Surrogate-model predictions

- cubic niobium nitride (100) covered by SrHg(110): estimated r2SCAN+rVV10 ideal work of separation (W_sep) 1.29 J m⁻²
- P42/mnm RuO2(100) on Im-3m Mo(111): estimated r2SCAN+rVV10 ideal work of separation (W_sep) 4.06 J m⁻²
- Pnma SnSe(100) on P21 Te2O5(100): estimated r2SCAN+rVV10 ideal work of separation (W_sep) 1.09 J m⁻²
- Fm-3m CdO(100) on C2/m Ga4GeO8(20-1): estimated r2SCAN+rVV10 ideal work of separation (W_sep) 0.47 J m⁻²
- SrNiF₆(11-20) covered by Pt₃Te₄(0001): estimated r2SCAN+rVV10 (remark: this method failed a lab check: work of separation) ideal work of separation (W_sep) 0.63 J m⁻²
- copper antimony disulfide (001) covered by copper zinc germanium selenide (001): estimated r2SCAN+rVV10 ideal work of separation (W_sep) 0.62 J m⁻²
- nickel(111) covered by TaMoN(001): estimated r2SCAN+rVV10 ideal work of separation (W_sep) 2.63 J m⁻²
- platinum silicide (011) covered by dinickel silicide (100): estimated r2SCAN+rVV10 ideal work of separation (W_sep) 3.13 J m⁻²
- ruthenium diboride (001) covered by Pd₂Ge(10-10): estimated r2SCAN+rVV10 ideal work of separation (W_sep) 3.61 J m⁻²
- titanium aluminide (001) covered by Sr₃SnO(100): estimated r2SCAN+rVV10 ideal work of separation (W_sep) 2.05 J m⁻²
- Ti₃O(10-10) covered by gold(111): estimated r2SCAN+rVV10 ideal work of separation (W_sep) 3.44 J m⁻²
- LaNi₂(100) covered by TmAu(110): estimated r2SCAN+rVV10 ideal work of separation (W_sep) 2.46 J m⁻²
- Fm-3m ZrB12(100) on P-31m SrSb2O6(10-12): estimated r2SCAN+rVV10 (remark: this method failed a lab check: work of separation) ideal work of separation (W_sep) 2.05 J m⁻²
- sodium antimonide (0001) covered by gallium(II) sulfide (0001): estimated r2SCAN+rVV10 ideal work of separation (W_sep) 0.35 J m⁻²
- monoclinic alumina(100) covered by Pd₄Se(100): estimated r2SCAN+rVV10 (remark: this method failed a lab check: work of separation) ideal work of separation (W_sep) 0.93 J m⁻²
- α-W(111) covered by YMg(111): estimated r2SCAN+rVV10 ideal work of separation (W_sep) 3.54 J m⁻²